Estimates from a network trained on simulations for real and hypothetical materials (not simulated directly):

junction between AlAs and Al₀.₈₁₂₅In₀.₁₈₇₅P, (110) orientation, at the in-plane lattice constant of Zn₀.₈₇₅Mg₀.₁₂₅Se / ML-HSE06 with spin–orbit coupling (remark: this method failed a lab check) / hole barrier from AlAs into In₀.₁₈₇₅Al₀.₈₁₂₅P: 0.3 eV
Y3CuGeSe7 (P63), Mg on Cu's site, in the growth that favours it most / ML-r²SCAN with HSE06 band edges (remark: further charges may be stable) / defect formation enthalpy with the Fermi energy at midgap: 0.8 eV
monoclinic PtVTe₂ (P2₁/c) / ML-PBEsol / predicted E_g: 0.0 eV
cubic Ta (Im3̄m), dilute limit of Pd doping / ML-r²SCAN / solution enthalpy referenced to the pure solute element: -0.7 eV
monoclinic Ca₂HfSnO₆ (P2₁/c) / ML-r²SCAN / modulus of elasticity in shear: 96 GPa
monoclinic C₂₈H₂₄N₂O₂S(110) (C2) / ML-r²SCAN+rVV10 / specific surface energy: 0.1 J/m2
melt-quenched amorphous S₂₄Se₅₇Ta₁₉ / ML-r²SCAN+rVV10 (remark: a learned potential made the glass) / Young modulus: 23 GPa
monoclinic Zn₂NiTeO₆(111̄) (C2/c), from the bulk band edges / ML-HSE06 / E_vac − E_VBM: 7.5 eV
cubic SbZn₁₃ (Fm3̄c) / ML-r²SCAN / plasma frequency: 3.9 eV
monolayer GaTe on Cd(10-10) / ML-r²SCAN+rVV10 with HSE06 band edges (remark: this method failed a lab check) / Schottky barrier Φ_n: 0.5 eV
melt-quenched amorphous Sb₂₃Se₂₉Ta₃₂Te₁₆ / ML-r²SCAN+D3 (remark: a learned potential made the glass) / formation energy per atom (ΔE_f): -0.7 eV per atom
rhombohedral Ba₆SnNb₄O₁₈ (R3̄m), In replacing Nb, growth conditions giving the lowest defect formation energy / ML-r²SCAN with HSE06 band edges (remark: further charges may be stable) / defect formation enthalpy with the Fermi energy at midgap: -0.3 eV
monoclinic Cu₃MgGaSnO₆(100) (C2) / ML-r²SCAN / E_vac − E_VBM: 4.9 eV
tetragonal BaAu₂Si (I4̄m2) / ML-r²SCAN / bulk elastic modulus: 65 GPa
tetragonal K₂HfGeO₅ (P4/nmm) / ML-r²SCAN / modulus of elasticity in shear: 47 GPa
orthorhombic TlHfO(SbO₄) (Pna2₁), (210) surface / ML-r²SCAN / specific surface energy: 0.9 J/m2
Dy2MoW (Fd-3m) / ML-r²SCAN / direction-averaged coefficient of linear thermal expansion (CLTE) at room temperature: 8 10⁻⁶/K
monolayer α-In2Se3 (octahedral In down) on ZrN(100) / ML-r²SCAN+rVV10 with HSE06 band edges (remark: this method failed a lab check) / Schottky barrier Φ_n: -0.5 eV
Ni(111) on Ta2B(101) (CuAl2 structure) / ML-r²SCAN+rVV10 (remark: this method failed a lab check) / ideal work of separation (W_sep): 4.8 J/m2
orthorhombic LaPd₂Cu (Pnma) / ML-r²SCAN / plasma frequency: 2.8 eV
hexagonal La (P6/mmm), dilute limit of Ir doping / ML-r²SCAN / solution enthalpy referenced to the pure solute element: -1.0 eV
tetragonal CaAu₂Ir₂(001) (I4/mmm) / ML-BEEF-vdW, on RPBE's structures / energy of adsorption E_ad of hydrogen at the BEEF-vdW level: 0.0 eV
RbNd2NbO6 (P21/c) / ML-r²SCAN+rVV10 / bulk elastic modulus: 102 GPa
monoclinic Y₄Rh₇Ge₆ (C2/m) / ML-r²SCAN / plasma frequency: 2.7 eV
monoclinic C₈H₈S₄ (P2₁/c), neutral vacancy on the S sublattice, S-rich / ML-r²SCAN / energy of formation: 1.1 eV
TiAl₃ (001) [I4/mmm]/Sr₃Ti₂O₇ (001) [I4/mmm] contact / ML-r²SCAN+rVV10 with HSE06 band edges (remark: this method failed a lab check) / Schottky barrier Φ_n: 0.0 eV
rhombohedral Hf₂Re₃Os(011̄5) (R3̄) / ML-r²SCAN / specific surface energy: 3.1 J/m2
melt-quenched amorphous Ti₀.₅₉La₀.₂₆Ta₀.₀₈Si₀.₀₇O₁.₉₁ / an ML model of a learned potential / ρ_mass: 5.2 g/cc
cubic Sr₂₆CaO₂₇(110) (Fm3̄m) / ML-r²SCAN+rVV10 / specific surface energy: 1.2 J/m2
tetragonal Cs₂SnPbAu(101) (I4̄2m) / ML-r²SCAN / specific surface energy: 0.2 J/m2
orthorhombic PtIn₂Te₅ (Pmmm) / ML-r²SCAN / bulk elastic modulus: 27 GPa
monoclinic ordered NiGe₀.₅Si₀.₅ (P2₁/m) / ML-r²SCAN / modulus of elasticity in shear: 77 GPa